compound, space group, functional, result
TlAgZrF6, P312, ML-r2SCAN, electronic permittivity 2.45
BaCa22MgAl7P23, P21/c, ML-r2SCANh, electronic permittivity 6.98
LaTiVO6, P4mm, ML-HSE06, electronic permittivity 5.10
SrFeSbF, P4/nmm, ML-HSE06, electronic permittivity 10.4
CaTi2O5, Cmcm, ML-r2SCAN, electronic permittivity 4.66
CaHgZn2S4, I-42m, ML-r2SCAN, electronic permittivity by r2SCAN 5.51
Na3Sc2V12In6Ag9O48, P-1, ML-r2SCAN and HSE06, electronic permittivity 3.94
ordered Cu2Cd0.5Zn0.5SiS4, P-42m, ML-r2SCAN, electronic permittivity by r2SCAN 6.83
ordered K0.5Li0.5PS3, C2/m, ML-r2SCAN, electronic permittivity by r2SCAN 4.08
AgLaSe2, R-3m, ML-r2SCAN, electronic permittivity by r2SCAN 7.55
Zn2TeS, I-42d, ML-r2SCAN, electronic permittivity by r2SCAN 6.72
Ra2La4CuPtO10, Cmmm, ML-r2SCAN and HSE06, electronic permittivity 4.62
BiIn2Te4, P4/nnc, ML-r2SCAN, electronic permittivity by r2SCAN 10.4
CaFe2O4, Pmmn, ML-HSE06, electronic permittivity 4.51
Mg8Ga2Se7S6, Pmn21, ML-HSE06, electronic permittivity 4.90
AgInSiTe4, P42/m, ML-r2SCAN and r2SCAN+rVV10, electronic permittivity 8.3